# Output of a DFT surrogate for possibly hypothetical materials

We ran ML-HSE06 on CaZnS₂ in F4̄3m and found that its formation enthalpy is -1.36 eV atom⁻¹.